All results below come from a machine-learned surrogate that estimates what the named method would give; none is a calculation or measurement. Some random noise has been added.

The interfacial segregation energy for one Sb atom in place of a host Si atom at the Si(001) face beneath a layer of amorphous Sc0.8Y0.2O1.5 (remark: an idealized interface; a learned potential made the glass), according to ML-r2SCAN, is -0.18 eV.
Applied to an interface between NbSi2 and SiGe(001) containing a single Se atom replacing Si (remark: an idealized interface), ML-r2SCAN gives the segregation energy (minimum dopant energy over interface sites minus its energy within the semiconductor) as -2.20 eV.
For a system consisting of substitutional Be on the Si site at the Au3Cu (relaxed from COD 1510492)/Si(001) interface (remark: an idealized interface), the ML-r2SCAN interfacial segregation energy is -1.5 eV.
[ML-r2SCAN] The dopant segregation energy (best interface site relative to the semiconductor interior, negative if the interface is preferred) for a single C interstitial in the interfacial region of TiIr3 (relaxed from COD 1523588)/Si(001) (remark: an idealized interface) is -3.11 eV.
For an interstitial Al atom at the interface that SiGe(001) forms with LaGe (remark: an idealized interface), the solute segregation energy (energy with the dopant at its preferred interface site less that with it in the semiconductor) expected from ML-r2SCAN is -2.95 eV.
For a single Fe interstitial at the interface between Bi and Ge(111) (remark: an idealized interface), ML-r2SCAN gives the segregation energy (dopant energy at the best interface site minus that inside the semiconductor) as -0.7 eV.
Note that the ML-r2SCAN dopant segregation energy for Mo at an interstitial site at the Ta2Co/Si(111) interface (remark: an idealized interface) is about -2.62 eV.
Applied to substitutional Zn at the boundary between Si(111) and a film of Er5Si3 (remark: an idealized interface), ML-r2SCAN gives the bulk-to-interface transfer energy (dopant energy at the best interface site minus that in the semiconductor) as -2.1 eV.
